Within ML-HSE06, F replacing S (F$_{\mathrm{S}}$) in ordered ZrSe$_{0.5}$S$_{1.5}$ in C2/m (remark: further charges may be stable) is found to have a transition level ε(+/0) measured from the VBM of 1.31 eV.
Within ML-HSE06, Al1 S2 Sb1 Zn2 in P$\bar{1}$ is found to have an E$_{form}$ of -0.67 eV atom⁻¹.
Within ML-r2SCAN with HSE06 band edges, the Ni$_3$Sn$_4$/InAlP$_2$ (001) interface (remark: this method failed a lab check) is found to have an electron injection barrier of 1.20 eV.
B and Mn on each other's sites in Mn2B in I4/mcm (charge: 0) was studied in ML-r2SCAN, where its formation energy of a pair of neighbouring anti-site defects equals 3.44 eV.
amorphous Si72Ni20P8 oxide was studied in ML-r2SCAN+rVV10 (remark: a learned potential made the glass), where its modulus of elasticity equals 64 GPa.
Within ML-r2SCAN, the (11$\bar{2}$) facet of Be1 O2 Tl2 in P2$_1$/c is found to have a surface energy of 0.19 J/m2.
Within ML-RPBE, the (001) facet of Ag3 Sc1 in Amm2 is found to have a ΔE_N (RPBE) of -0.53 eV.
the junction between Ge$_{0.875}$Sn$_{0.125}$ and Cd$_{0.4375}$Mg$_{0.5625}$S$_{0.8125}$Se$_{0.1875}$ grown on Ge(110) was studied in ML-HSE06 with spin–orbit coupling (remark: this method failed a lab check), where its electron barrier from Ge$_{0.875}$Sn$_{0.125}$ into Cd$_{0.4375}$Mg$_{0.5625}$S$_{0.8125}$Se$_{0.1875}$ equals 0.19 eV.
Mg5 Ni2 Y1 in Immm was studied in ML-r2SCAN, where its shear modulus μ equals 25.0 GPa.
Within ML-r2SCAN+rVV10, amorphous Se$_{43}$As$_{39}$Ge$_{18}$ (remark: a learned potential made the glass) is found to have a modulus of elasticity of 20.2 GPa.
Ca2AlSi2O7I in P4bm was studied in ML-HSE06, where its E$_{form}$ equals -2.94 eV atom⁻¹.
Within ML-r2SCAN+rVV10, amorphous Ge$_{55}$S$_{28}$P$_{13}$Sb$_4$ (remark: a learned potential made the glass) is found to have a modulus of elasticity of 52.7 GPa.
C replacing N (C$_{\mathrm{N}}$) in As1 In1 Mg2 N4 in Pmn2$_1$ was studied in ML-r2SCAN with HSE06 band edges (remark: further charges may be stable), where its transition level ε(+/0) measured from the VBM equals 0.71 eV.
ScB12 on GaAs(110) was studied in ML-r2SCAN, where its interface energy equals 1.65 J/m2.
Within ML-r2SCAN, amorphous GeO$_2$-ZrO$_2$-SiO$_2$ (25 mol% ZrO$_2$ and 13 mol% SiO$_2$, balance GeO$_2$) (remark: a learned potential made the glass) is found to have an ε$_s$ of 8.4.
Within ML-r2SCAN+rVV10, Bi1 Mo2 O8 Tl1 in C2/c is found to have an E$_{form}$ of -1.90 eV atom⁻¹.
Ge1 Ni1 O5 Pd1 in C2/c was studied in ML-r2SCAN, where its conduction-band effective mass equals 1.35 m_0.
Within ML-DD-RSH-CAM, Al replacing Mg (Al$_{\mathrm{Mg}}$) in Cu1 In1 Mg2 S4 in I$\bar{4}$2m (remark: further charges may be stable) is found to have a transition level ε(+/0) measured from the VBM of 3.41 eV.
The (10-10) surface of K4Cd4Se5S9 in P63mc (from the bulk band edges) was studied in ML-HSE06, where its ionization potential (IP) equals 5.20 eV.
Within ML-r2SCAN, the (111) facet of N2 Ta1 V1 in P4/mmm is found to have a work function Φ of 3.78 eV.
Within ML-r2SCAN, Sr and Zr on each other's sites in Sr2ZrO4 in Pbam (charge: 0) is found to have a formation energy of a pair of neighbouring anti-site defects of 1.62 eV.
Within ML-r2SCAN+rVV10 with HSE06 band edges, a missing Hg atom (v$_{\mathrm{Hg}}$) in Ag1 Hg2 In1 O4 in Cm (remark: further charges may be stable) is found to have a transition level ε(0/-) measured from the VBM of 0.56 eV.
amorphous Zr23N20K39C18 at 2.278 g/cm³ was studied in ML-r2SCAN+rVV10 (remark: a learned potential made the glass), where its formation energy E$_f$ equals -0.52 eV atom⁻¹.
The Te_Pt + Pt_Te antisite pair in Au6 Hf2 Pt1 Te9 in P4$_2$/mmc (charge: 0) was studied in ML-r2SCAN, where its formation energy of a pair of neighbouring anti-site defects equals 1.88 eV.